Estimated by a model fitted to DFT

Q: What does ML-estimated r²SCAN+rVV10 give for P4/mbm Ta3B2(100) on Cmcm YGe(010)?
A: The interface separation energy is 3.16 J m-2.